Surrogate-model predictions for materials that may not exist.

With ML-r2SCAN+rVV10 with HSE06 band edges, we obtain for cubic GeTe(110) covered by Cu3Sn(001) (remark: this method failed a lab check) an electron barrier of 0.37 eV.
With ML-DFT-r2SCAN, we obtain for Ga2Ni6O9 (2-1-12) (space group P-31m) an ionization potential of 5.10 eV.
Calculations on 1L SnSe2/Ru(0001) with ML-r2SCAN+rVV10 with HSE06 band edges (remark: this method failed a lab check) yield an electron barrier of 0.31 eV.
Calculations on ReHfSr2N5 (space group Pnma) with ML-DFT-r2SCAN yield a static dielectric constant of 21.0.
With ML-r2SCAN+rVV10, we obtain for At2SeS (10-1) (space group P-1) an ionization potential of 5.67 eV.
Calculations on Ir12Th4La5Si12 (space group Cmmm) with ML-r2SCAN+rVV10 yield a shear modulus of 81 GPa.
With ML-DFT-r2SCAN, we obtain for AlBaAs2F15 (space group Cmcm) a hole mass of 14.6 m_e.
Calculations on FeCu4Sb2Pb (space group P4/mmm) with ML-DFT-r2SCAN yield a formation energy of 0.13 eV/atom.
Calculations on FePt(001)/CoSi(100) with ML-r2SCAN+rVV10 (remark: this method failed a lab check) yield a work of separation of 4.19 J/m².
Calculations on the (101) surface of BaMo2O6 (space group P-1) with ML-DFT-r2SCAN yield a surface energy of 0.56 J/m2.
With ML-DFT-r2SCAN, we obtain for a-SiO2/a-HfO2 (oxide layer: 50% Ga + 50% Ge) (remark: a learned potential made the glass; this method failed a lab check; the HfO2 is largely crystalline) a threshold shift of 0.069 V.
Calculations on CrRbSe2 (space group R3m) with ML-r2SCAN+rVV10, averaged at 300 K yield a mean hole mass of 1.93 mₑ.
Calculations on Ga4Fe3 (10-10) (space group P6_3/mmc) with ML-DFT-PBEsol yield a work function of 4.54 eV.
With ML-DFT-r2SCAN, we obtain for a dilute Pt solute in In (space group Fm-3m) a heat of solution from its element of -0.54 eV.
Calculations on Ba16Hf3Ti12SiO48 (space group I4mm) with ML-DFT-HSE06 yield an estimated band gap of 3.49 eV.
With ML-r2SCANh, we obtain for Ba2InAlO5 (space group P63/mmc) an estimated band gap of 3.30 eV.
With ML-r2SCAN on a learned potential's paths, we obtain for lead diffusion via vacancies in Ti3WPb4O12 (space group I4mm) (ion charge: 2, path: the easiest) a migration barrier of 2.62 eV.
Calculations on amorphous As10Sb45Te29Se16 with ML-r2SCAN with HSE06's shift (remark: a learned potential made the glass; this method failed a lab check) yield an estimated Tauc gap of 0.58 eV.
Calculations on CaSnTe2 (space group Pm) with ML-r2SCAN+rVV10 yield an estimated band gap of 0.64 eV.
Calculations on BiAl2LiCl8 (space group P-3) with ML-DFT-HSE06 yield an electronic permittivity of 2.98.
With an ML model of the study of adsorption in HSE06+D4 (starting from r2SCAN+rVV10's structures), we obtain for WTiN3 (010) (space group Imm2) an adsorption energy of S by HSE06+D4 of -0.58 eV.
Calculations on the (100) surface of CuGa2O2(AsO4) (space group C2) with ML-DFT-r2SCAN yield an ionization potential of 5.48 eV.
With ML-DFT-r2SCAN, we obtain for Al and Ba on each other's sites in Ba2AlGe (space group Amm2) (charge: 0) an energy to exchange two nearby atoms of 2.76 eV.
Calculations on Ru2ScP (space group Fm-3m) with ML-DFT-r2SCAN yield a formation energy of -0.83 eV/atom.